Estimates, from a fitted model

The tabulated ML-estimated highest Γ-point phonon frequency of HoCoS3 is 355 cm⁻¹.